{"formula": "Zn₂MoO₅ (zinc molybdenum oxide)", "sg": "P2₁2₁2₁", "xc": "ML-r2SCAN, averaged at 300 K, over all directions", "average effective mass of holes [m0]": 5.0}
{"formula": "Ba2 Cl9 F3 Pd2", "sg": "R3̄m", "xc": "ML-r2SCAN", "hole effective mass [m0]": 2.08}
{"formula": "Cu1 F17 Ge1 La1 Rb2", "sg": "Ibam", "xc": "ML-r2SCAN", "hole effective mass [m0]": 16.4}
{"formula": "Na1 O8 Sb1 W2", "sg": "C2/m", "xc": "ML-r2SCAN+rVV10", "hole effective mass [m0]": 2.24}
{"formula": "Mg₄SnSe₅ (magnesium tin selenide)", "sg": "Cm", "xc": "ML-r2SCAN+rVV10", "hole effective mass [m0]": 0.57}
{"formula": "Ba2AmZrO6", "sg": "P4/mmm", "xc": "ML-r2SCAN", "hole effective mass [m0]": 2.51}
{"formula": "C₄H₈CdN₂O₈W", "sg": "P1̄", "xc": "ML-r2SCAN+rVV10", "hole effective mass [m0]": 9.9}
{"formula": "Cu2MgSiO4", "sg": "P-1", "case": "carriers: holes", "xc": "ML-HSE06 with spin-orbit coupling where it matters, averaged at 300 K, over all directions", "average hole effective mass (HSE06) [m0]": 5.0}
{"formula": "CaSnN₂ (calcium tin nitride)", "sg": "I4̄2d", "xc": "ML-r2SCAN", "hole effective mass [m0]": 1.26}
{"formula": "As1 Cu1 S3 Tl1", "sg": "P2₁/c", "xc": "ML-r2SCAN", "hole effective mass [m0]": 2.81}
{"formula": "Ga7 Ge1 O35 Y15", "sg": "P4/mbm", "xc": "ML-r2SCAN", "hole effective mass [m0]": 3.5}
{"formula": "CsPb₂F₅ (cesium lead fluoride)", "sg": "I4/mmm", "xc": "ML-r2SCAN+rVV10", "hole effective mass [m0]": 1.16}